an ML model of a dielectric-dependent hybrid + SOC predicts that Ag₀.₅K₀.₅TaO₃/Ca₀.₅Pb₀.₅Hf₀.₂₅Ge₀.₇₅O₃ on CaTiO₃(001) (remark: this method failed a lab check) has a conduction band discontinuity ΔE_c (positive if higher in Ca₀.₅Pb₀.₅Hf₀.₂₅Ge₀.₇₅O₃) of 0.96 eV.
ML-DFT-r2SCAN gives DyCo12Pd6 in R-3m a bulk modulus of 170 GPa.
ML-r2SCAN+rVV10 predicts that W and S on each other's sites in W7S22 in P1 (charge: 0) has a formation energy of a close antisite pair of 6.92 eV.
ML-r2SCAN+rVV10 predicts that amorphous Si86Al14 oxynitride with 35% N (remark: a learned potential made the glass) has a Young's modulus (Y) of 136 GPa.
ML-DFT-r2SCAN gives the amorphous ZrO₂/Ir₃Be interface (remark: a learned potential made the glass; this method failed a lab check) an effective metal work function of 4.60 eV.
ML-r2SCAN+U+rVV10 predicts that SnMnTl₂Cl₆ in No. 148 has a conduction-band effective mass of 0.65 m₀.
an ML model of a dielectric-dependent hybrid + SOC gives PbTi₀.₅Sn₀.₅O₃/PbSn₀.₅Hf₀.₅O₃ on KSbO₃(001) (remark: this method failed a lab check) a valence band discontinuity ΔE_v (positive if higher in PbSn₀.₅Ti₀.₅O₃) of 0.20 eV.
ML-DFT-HSE06 gives amorphous As82Al18 oxynitride with 29% N (remark: a learned potential made the glass) an estimated gap with tail states of 3.45 eV.
ML-DFT-r2SCAN gives a-Co–Bi–P (83 at.% Co, 9 at.% Bi and 8 at.% P) (remark: a learned potential made the glass) a mass density of 9.10 g/cm^3.
ML-DFT-r2SCAN predicts that Co₃TaB₂ in No. 74 has a plasma energy of 2.89 eV.
ML-r2SCAN+rVV10 predicts that Ce(001) on MgF2(101) (rutile structure) (remark: this method failed a lab check) has a work of separation W_sep of 0.83 J m-2.
ML-r2SCAN+rVV10 predicts that a film of Ba₂ZnSb₂(010) on GaP(110) (remark: this method failed a lab check) has a work of separation W_sep of 0.60 J m-2.